These calculated values have been blurred a little, so none is exact.

Estimated binding energy (positive if they attract) (H_i(+1) + H_i(+1) → H_i–H_i(+2)) for H_{i}–H_{i} in zircon-type HfSiO4 (approximate HSE06): about -0.13 eV.
Using approximate HSE06, we find that the binding energy (positive if they attract) (Ge_Ga(+1) + Sn_Ga(+1) → Ge_Ga–Sn_Ga(+2)) for Ge on Ga's site next to Sn on Ga's site in beta-Ga2O3 (C2/m) is about -0.8 eV.
The predicted binding energy (positive if they attract) (F_O(-1) + N_O(-1) → F_O–N_O(-2)) for N_{O}–F_{O} in alpha-Al2O3 (R-3c, rhombohedral), using approximate r2SCAN, is 0.00 eV.
The binding energy (positive if they attract) (C_Al(-3) + Ti_Al(0) → C_Al–Ti_Al(-3)) that approximate PBE0 assigns to Ti_{Al}–C_{Al} in α-Al2O3 (R-3c, rhombohedral) (remark: C_Al–Ti_Al(-3) has rearranged away from the named sites; the host may rearrange around C_Al(-3)) is about 1.17 eV.
